At the ML-HSE06+D3 level, GaSBr (R3m) shows a predicted VBM–CBM gap of 3.1 eV.

At the ML-hybrid DFT (HSE06) level, AuPd3Ti2 (P4mm, no. 99) shows a predicted VBM–CBM gap of 0.0 eV.

According to ML-hybrid DFT (HSE06), K6Mo2O9 (Fm-3m, no. 225) has a predicted VBM–CBM gap of 3.6 eV.

According to ML-DD-r²SCANH with spin-orbit coupling, CaO3Po (R-3, no. 148) has a predicted VBM–CBM gap of 4.2 eV.

According to ML-HSE06 with spin-orbit coupling, Ba4BiLiTe3 (Pmmn, no. 59) has a predicted VBM–CBM gap of 1.2 eV.

According to ML-DD-RSH-CAM with spin-orbit coupling, potassium pentafluorodistannate(II) (P42/nbc, no. 133) has a predicted VBM–CBM gap of 5.9 eV.

According to ML-HSE06+D3, DyF8Mn (P-1, no. 2) (remark: 4f levels left out) has a predicted VBM–CBM gap of 2.3 eV.

At the ML-hybrid DFT (HSE06) level, Cs2Cr(CO3)(PO4) (P21/m) shows a predicted VBM–CBM gap of 4.9 eV.